Machine-learning estimates, not calculations

ferroelectric orthorhombic HfO2, Mg_Hf substitution paired with tungsten substituting for hafnium by ML-estimated HSE06 (remark: shallow levels aren't counted) → transition level above valence band (-6/-8) 5.98 eV